Surrogate-model predictions

Crystal	Functional	Remark	Work of separation [J/m²]
YPt3(111) deposited on Pd2B(101)	ML-predicted r2SCAN+rVV10	-	3.4
ZnV2O6(10-1) deposited on NaN3(11-20)	ML-predicted r2SCAN+rVV10	-	0.5
HfN(100) deposited on ThTe(110)	ML-predicted r2SCAN+rVV10	-	1.5
Cu2ZnGeTe4(001) deposited on orthorhombic SrZrO3(101)	ML-predicted r2SCAN+rVV10	-	1.2
WSi2(110) deposited on cubic ZnS(110)	ML-predicted r2SCAN+rVV10	this method failed a lab check: work of separation	1.2
I4/mmm La2BiO2(103) on P3121 Te(10-10)	ML-predicted r2SCAN+rVV10	this method failed a lab check: work of separation	0.7
CaTi2O4(021) deposited on cubic TaN(100)	ML-predicted r2SCAN+rVV10	-	2.9
CuSe2(010) deposited on RbAlF4(001)	ML-predicted r2SCAN+rVV10	this method failed a lab check: work of separation	0.2
CoSi2(111) deposited on AuSn(10-10)	ML-predicted r2SCAN+rVV10	-	1.6
Pmmn Cu3Al(100) on Pnma TlAgTe(001)	ML-predicted r2SCAN+rVV10	this method failed a lab check: work of separation	1.2
ZrRu(100) deposited on Co2B(101)	ML-predicted r2SCAN+rVV10	-	5
YGe3(001) deposited on Pd3Te2(021)	ML-predicted r2SCAN+rVV10	-	2.3
TaB(010) deposited on Mo5Si3(100)	ML-predicted r2SCAN+rVV10	-	5.2
P63/mmc Pm(0001) on F-43m ZnS(111)A	ML-predicted r2SCAN+rVV10	this method failed a lab check: work of separation	2.1
OsSb2(101) deposited on HgCdTe2(001) [zincblende (100)]	ML-predicted r2SCAN+rVV10	-	0.9
Im-3m Ta(110) on Fm-3m CaSe(100)	ML-predicted r2SCAN+rVV10	this method failed a lab check: work of separation	1.1
Zr(0001)/NbC(001) (rock salt structure) stack	ML-predicted r2SCAN+rVV10	this method has passed no lab check, and failed one on pairs that react	3.5
LuRh2(100) deposited on ZrMo2(100)	ML-predicted r2SCAN+rVV10	-	5.7
P4/mmm NbRu(101) on P63/mmc Cr2AlC(10-10)	ML-predicted r2SCAN+rVV10	-	3.4
Pm-3n Nb3Au(100) on I4/mmm TiGa3(112)	ML-predicted r2SCAN+rVV10	-	3.5
I4/mmm Tb2O2Te(102) on P-3m1 Ag2BaS2(0001)	ML-predicted r2SCAN+rVV10	-	0.8
HfGeTe4(010) deposited on TmNiSb(110)	ML-predicted r2SCAN+rVV10	-	1
P63/mmc AuSn(10-11) on Pm-3m Pd3Sn(110)	ML-predicted r2SCAN+rVV10	-	2.6
B6P(0001) deposited on 6H SiC(0001)B	ML-predicted r2SCAN+rVV10	-	5.3
MnAs(10-10) deposited on Gd2BiO2(001)	ML-predicted r2SCAN+rVV10	-	2.2
Ba2ZnN2(110) deposited on PbO(100)	ML-predicted r2SCAN+rVV10	-	0.5
Sr2Nb5O9(001) deposited on GaP(110)	ML-predicted r2SCAN+rVV10	this method failed a lab check: work of separation	0.9
LaRu2(111) deposited on CdBr2(0001)	ML-predicted r2SCAN+rVV10	this method failed a lab check: work of separation	0.8
HfN(100) deposited on Y2Ge2O7(001)	ML-predicted r2SCAN+rVV10	this method failed a lab check: work of separation	2
FeNi(101) deposited on Mo2N(001)	ML-predicted r2SCAN+rVV10	-	3.7
ilmenite-type CaSnO3(0001) deposited on SrCaSi(001)	ML-predicted r2SCAN+rVV10	-	1.1
Nd2O3(0001) deposited on BaS(100)	ML-predicted r2SCAN+rVV10	-	0.6